A fitted model's guesses for real and hypothetical materials.

Q: What does ML-r2SCAN+rVV10 give for HgCu<sub>2</sub>SiTe<sub>3</sub>Se [Cm, No. 8] (for T = 300 K)?
A: The monoisotopic lattice thermal conductivity is 1.56 W m⁻¹ K⁻¹.

Task: estimate the ML-DFT (r2SCAN) result for NaB<sub>2</sub>Sb<sub>2</sub>P<sub>3</sub> [F-43m, No. 216].
Answer: κ<sub>L</sub> (avg., isotopically pure, 300 K, r2SCAN-BTE) 2.59 W m⁻¹ K⁻¹

Task: estimate the ML-DFT (r2SCAN) result for strontium metaborate [Cmcm, No. 63] (for T = 300 K).
Answer: monoisotopic lattice thermal conductivity 6.4 W m⁻¹ K⁻¹

Task: estimate the ML-DFT (r2SCAN) result for praseodymium metaborate [P2<sub>1</sub>/c, No. 14] (temperature: 300).
Answer: κ<sub>L</sub> (avg., isotopically pure, 300 K, r2SCAN-BTE) 6.5 W m⁻¹ K⁻¹

Q: What does ML-r2SCAN+D4 give for ScBi<sub>15</sub>O<sub>24</sub> [C2/m, No. 12] (temperature: 300)?
A: The κ<sub>L</sub> (avg., isotopically pure, 300 K, r2SCAN-BTE) is 1.14 W m⁻¹ K⁻¹.

Task: estimate the ML-r2SCAN+U result for perovskite yttrium chromite (for T = 300 K).
Answer: monoisotopic lattice thermal conductivity 9.7 W m⁻¹ K⁻¹

Task: estimate the ML-r2SCAN+rVV10 result for Al<sub>2</sub>SeS<sub>4</sub> [I4/m, No. 87] (for T = 300 K).
Answer: monoisotopic lattice thermal conductivity 8.5 W m⁻¹ K⁻¹

Q: What does ML-DFT (r2SCAN) give for SnAlF<sub>7</sub> [Imma, No. 74] (for T = 300 K)?
A: The monoisotopic lattice thermal conductivity is 2.61 W m⁻¹ K⁻¹.

Q: What does ML-DFT (r2SCAN) give for Zn<sub>2</sub>Sc<sub>3</sub>YF<sub>16</sub> [C2/m, No. 12] (for T = 300 K)?
A: The monoisotopic lattice thermal conductivity is 2.19 W m⁻¹ K⁻¹.

Q: What does ML-r2SCAN+U give for GaF3 [Fd-3m] (at 300 K)?
A: The monoisotopic lattice thermal conductivity is 7.6 W m⁻¹ K⁻¹.

Q: What does ML-r2SCAN+rVV10 give for InBi2Ir5S12 [P42/mnm] (temperature: 300)?
A: The κ<sub>L</sub> (avg., isotopically pure, 300 K, r2SCAN-BTE) is 6.7 W m⁻¹ K⁻¹.

Task: estimate the ML-r2SCAN+rVV10 result for Mg<sub>5</sub>Hf<sub>2</sub>Ce<sub>3</sub>Li<sub>10</sub>Se<sub>20</sub> [P-1, No. 2] (for T = 300 K).
Answer: monoisotopic lattice thermal conductivity 1.67 W m⁻¹ K⁻¹

Q: What does ML-r2SCAN+rVV10 give for ordered ZnSe<sub>0.25</sub>S<sub>0.75</sub> [R3m, No. 160] (for T = 300 K)?
A: The monoisotopic lattice thermal conductivity is 20.8 W m⁻¹ K⁻¹.

Q: What does ML-r2SCAN+rVV10 give for ThAgFrS<sub>3</sub> [Cmcm, No. 63]?
A: The κ<sub>L</sub> (avg., isotopically pure, 300 K, r2SCAN-BTE) is 1.77 W m⁻¹ K⁻¹.

Task: estimate the ML-DFT (r2SCAN) result for Mg<sub>2</sub>CdS<sub>3</sub> [Cc, No. 9].
Answer: κ<sub>L</sub> (avg., isotopically pure, 300 K, r2SCAN-BTE) 7.9 W m⁻¹ K⁻¹

Task: estimate the ML-DFT (r2SCAN) result for Al<sub>12</sub>Ca<sub>3</sub>SrO<sub>22</sub> [P2<sub>1</sub>/c, No. 14] (for T = 300 K).
Answer: monoisotopic lattice thermal conductivity 2.69 W m⁻¹ K⁻¹